These calculated values have been blurred a little, so none is exact

Crystal, Case, Functional, Long-range migration barrier (within the (1 0 0) plane) [eV]
monoclinic HfO2, "Fe(i) in charge state 0, unpaired electrons: 2", approximate r2SCAN, 2.12